# Neural-network predictions for materials that may not exist

Within ML-r2SCAN+rVV10, rhombohedral Ca₄IBrN₂ [R-3m] is found to have a Debye temperature from the mean phonon frequency of 410 K.